Values estimated by a neural network for real and hypothetical materials

| Formula | Space group | Theory | Remark | Result |
|---|---|---|---|---|
| tetragonal MgScCoNi2Ir | No. 99 | ML-r2SCAN | - | bulk modulus K 146 GPa |
| amorphous Zr46B41Si13 | - | ML-r2SCAN | a learned potential made the glass; the modulus is about 15% above a fully relaxed glass's | modulus of elasticity 174 GPa |